Surrogate-model predictions

We ran ML-predicted r2SCAN+rVV10 on AlN (11-20) [P6_3mc] covered by ScSi (001) [Cmcm] (remark: this method failed a lab check: work of separation) and found that its work of separation (WoS) is 2.13 J m⁻².
When BaTe3 (100) [P-42_1m] covered by La2O3 (01-11) [P-3m1] is calculated with ML-predicted r2SCAN+rVV10, the work of separation (WoS) is 0.42 J m⁻².
We ran ML-predicted r2SCAN+rVV10 on P-4m2 Ga2AsP(100) [zincblende (110)] on Pm-3m KMgH3(100) and found that its work of separation (WoS) is 0.74 J m⁻².
We ran ML-predicted r2SCAN+rVV10 on AgAlTe2 (101) [I-42d] covered by CoSn2 (101) [I4/mcm] (remark: this method failed a lab check: work of separation) and found that its work of separation (WoS) is 0.62 J m⁻².
We ran ML-predicted r2SCAN+rVV10 on HfZrO4 (001) [P-1] [baddeleyite (001)] covered by Co (10-10) [P6_3/mmc] (remark: this method failed a lab check: work of separation) and found that its work of separation (WoS) is 1.56 J m⁻².
When BaZnOS (110) [Cmcm] covered by HfTe2 (0001) [P-3m1] is calculated with ML-predicted r2SCAN+rVV10 (remark: this method failed a lab check: work of separation), the work of separation (WoS) is 0.48 J m⁻².
We ran ML-predicted r2SCAN+rVV10 on Au (111) [Fm-3m] covered by Co2MnGa (110) [Fm-3m] and found that its work of separation (WoS) is 2.97 J m⁻².
We ran ML-predicted r2SCAN+rVV10 on CaF2 (110) [Fm-3m] covered by YSF (0001) [P6_3/mmc] and found that its work of separation (WoS) is 1.26 J m⁻².